Machine-learning estimates, not calculations

{"compound": "Si3N4", "space_group": "P63/m", "system": "Cd migration by the interstitial mechanism, β-phase, charge +2", "method": "surrogate r²SCAN", "migration barrier [eV]": 0.06}
{"compound": "fluorite-type calcium fluoride", "system": "fluorine-vacancy-assisted migration of fluorine-site chlorine, q=-1", "method": "surrogate r²SCAN", "migration barrier [eV]": 2.8}